These calculated values have been blurred a little, so none is exact

We ran approximate HSE06 on the O_C-P_C pair in cubic diamond (C) and found that its binding energy of the neutral pair is 3.74 eV.
When bismuth in place of one silicon atom paired with antimony replacing a silicon atom in silicon is calculated with approximate HSE06, the energy of the +2/+1 transition below the conduction band bottom is 0.5 eV.
We ran approximate r2SCAN on Co atom at an interstitial site with charge 0 in hexagonal La2O3 (unpaired electrons: 1) and found that its hopping barrier for long-range diffusion (within the (0 0 1) plane) is 0.6 eV.
When interstitially diffusing As in the -1 charge state in CaF2 [Fm-3m] (fluorite-type) is calculated with approximate r2SCAN, the migration barrier (within the (1 1 1) plane) is 0.14 eV.
When Be in place of one In atom paired with substitutional N on the P sublattice in zinc-blende InP [F-43m] is calculated with approximate HSE06, the pair binding energy for a Fermi level at mid-gap is 0.02 eV.
When Sb interstitial with charge +5 in α-Al2O3 is calculated with approximate r2SCAN (remark: In r2SCAN a form with the displaced host atom further from the guest, or the host further rearranged, lies up to 0.7 eV below the lowest compact form), the migration barrier (in all three dimensions) is 4.7 eV.
When the first-neighbour pair formed by Mo on the In sublattice and one F atom in place of a host O atom in bixbyite In2O3 [Ia-3] is calculated with approximate HSE06, the charge-conserving binding energy for F_O(+1) + Mo_In(+1) → F_O–Mo_In(+2) is -0.63 eV.
When a complex of an Al_Hf substitution and substitutional titanium on the hafnium sublattice in Hf0.5Zr0.5O2 in hafnia's polar orthorhombic form, with Hf and Zr in alternate (001) planes is calculated with approximate HSE06 (remark: Al_Hf–Ti_Hf can rearrange into a lower defect), the complex binding energy for total charge -1 is 0 eV.
When the P-on-Si substitution adjacent to a vacancy on the Si sublattice in zircon, ZrSiO4 is calculated with approximate HSE06 (remark: the host may rearrange around P_Si–v_Si(+3); P_Si–v_Si(+3) has rearranged away from the named sites; the host may rearrange around P_Si–v_Si(+2); P_Si–v_Si can rearrange into a lower defect; a lower state of P_Si–v_Si(+2) may be missing; a lower state of P_Si–v_Si(+3) may be missing), the charge transition level (+3/+2) below the conduction band minimum is 5.63 eV.
When a complex of S replacing an O atom and Sc on the Hf site in monoclinic HfO2 is calculated with approximate HSE06 (remark: a level of S_O–Sc_Hf may be missing), the binding energy of the complex formed via S_O(0) + Sc_Hf(-1) → S_O–Sc_Hf(-1) is 0.28 eV.
When N in place of one O atom paired with Si substituting for Ga in β-Ga2O3 is calculated with approximate HSE06, the energy of the +1/0 transition below the conduction band bottom is 2.13 eV.
We ran approximate HSE06 on the C_N-Mn_Ga pair in wurtzite GaN and found that its 0/-1 charge-state transition energy above the VBM is 1.57 eV.
We ran approximate HSE06 on the S_N-V_N complex in zinc-blende BN (remark: S_N–v_N(0) can rearrange into a lower defect; S_N–v_N can rearrange into a lower defect) and found that its position of the +1/0 level above the VBM is 3.8 eV.
We ran approximate HSE06 on the first-neighbour pair formed by the Si-on-C substitution and Ti substituting for Si in 4H-SiC [P63mc] and found that its defect-pair binding energy for Si_C(+1) + Ti_Si(0) → Si_C–Ti_Si(+1) is 0.85 eV.
When the nearest-neighbour configuration of the O_i defect and one W atom in place of a host In atom in InGaZnO4 [P2/m] (an ordered alloy) is calculated with approximate HSE06 (remark: the host may rearrange around W_In–O_i(0)), the binding energy with pair and constituents neutral is 2.27 eV.
We ran approximate HSE06 on C at a site normally held by Ge immediately neighbouring Sb substituting for Ge in germanium and found that its stabilization energy of the pair in C_Ge(0) + Sb_Ge(+1) → C_Ge–Sb_Ge(+1) is -0.23 eV.
When Al migration by the interstitial mechanism in ZrO2 [P42/nmc] (tetragonal, charge +3) is calculated with approximate r2SCAN (remark: 1 of the search's elastic bands or relaxations gave no result, which could hide a lower path; The r2SCAN search in 96 sites also met a path whose top is at only about 2.1 eV), the energy barrier for diffusion (excluding formation) (within the (0 0 1) plane) is 3.15 eV.
We ran approximate HSE06 on silver in place of one zinc atom paired with substitutional sodium on the zinc sublattice in wurtzite ZnO [P63mc] and found that its transition level above valence band (-1/-2) is 1.72 eV.
We ran approximate HSE06 on the +1 state of Cl(i) in rutile GeO2 and found that its rate-limiting migration barrier (along [0 0 1]) is 0.9 eV.
When H at an interstitial site immediately neighbouring the N-on-O substitution in sinoite (Si2N2O) is calculated with approximate HSE06, the association energy for N_O(0) + H_i(+1) → N_O–H_i(+1) is 0.87 eV.
When sulfur replacing a nitrogen atom beside substitutional germanium on the aluminum sublattice in wurtzite AlN is calculated with approximate HSE06, the location of ε(+2/0) above the valence band edge is 4.49 eV.
When interstitial He with charge 0 in GaP [F-43m] (zinc-blende) is calculated with approximate r2SCAN, the hopping barrier for long-range diffusion (in all three dimensions) is 0.35 eV.
We ran approximate r2SCAN on the +3 state of interstitial Al in α-quartz SiO2 and found that its activation energy for migration (along [0 0 1]) is 0.34 eV.
We ran approximate HSE06 on the -2 state of the Ca_Be-V_Be pair in BeO [P63mc] (wurtzite) and found that its activation energy for migration (within the (0 0 1) plane) is 1.84 eV.